Surrogate-model predictions

Q: What does ML-predicted r²SCAN+rVV10 give for YIr$_{2}$ (111)/HfS$_{2}$ (0001) (remark: this method failed a lab check: work of separation)?
A: The ideal work of separation is 1.86 J m-2.

Task: estimate the ML-predicted r²SCAN+rVV10 result for Cu$_{2}$ZnGeSe$_{4}$ (001)/AlF$_{3}$ (01-12).
Answer: ideal work of separation 0.21 J m-2

Q: What does ML-predicted r²SCAN+rVV10 give for P63/mmc Ru(0001) on I4/mcm W5Si3(110)?
A: The ideal work of separation is 5.04 J m-2.

Q: What does ML-predicted r²SCAN+rVV10 give for Al(111) on KMgF3(110) (cubic perovskite structure) (remark: this method failed a lab check: a work of adhesion's change between two substrates)?
A: The ideal work of separation is 0.5 J m-2.

Task: estimate the ML-predicted r²SCAN+rVV10 result for Fm-3m CdF2(111) on R-3m NaInSe2(01-12).
Answer: ideal work of separation 0.45 J m-2

Q: What does ML-predicted r²SCAN+rVV10 give for NbC (100)/Nb$_{2}$B$_{3}$ (010)?
A: The ideal work of separation is 5.4 J m-2.

Task: estimate the ML-predicted r²SCAN+rVV10 result for Pm-3m SrMg(100) on I4/m CsAgO(110) (remark: this method failed a lab check: work of separation).
Answer: ideal work of separation 0.88 J m-2

Task: estimate the ML-predicted r²SCAN+rVV10 result for PtSb (10-10)/NbAs (103).
Answer: ideal work of separation 1.01 J m-2

Q: What does ML-predicted r²SCAN+rVV10 give for AgAlS$_{2}$ (101)/NaCl (110)?
A: The ideal work of separation is 0.45 J m-2.

Task: estimate the ML-predicted r²SCAN+rVV10 result for Pm-3m TbMg(100) on P-4m2 Si3Ge(210) [diamond structure (310)] (remark: this method failed a lab check: work of separation).
Answer: ideal work of separation 3.06 J m-2

Task: estimate the ML-predicted r²SCAN+rVV10 result for NiAl (110)/HfSi (001).
Answer: ideal work of separation 2.69 J m-2

Q: What does ML-predicted r²SCAN+rVV10 give for NiAl (111)/Au (111)?
A: The ideal work of separation is 2.93 J m-2.

Q: What does ML-predicted r²SCAN+rVV10 give for Ni (111)/Ag (100)?
A: The ideal work of separation is 2.84 J m-2.

Q: What does ML-predicted r²SCAN+rVV10 give for AgTaF$_{6}$ (001)/KCl (100)?
A: The ideal work of separation is 0.54 J m-2.

Task: estimate the ML-predicted r²SCAN+rVV10 result for Fm-3m CsH(110) on F-43m ScPdSb(110).
Answer: ideal work of separation 1.28 J m-2

Task: estimate the ML-predicted r²SCAN+rVV10 result for ZrC (100)/Be (10-10).
Answer: ideal work of separation 2.45 J m-2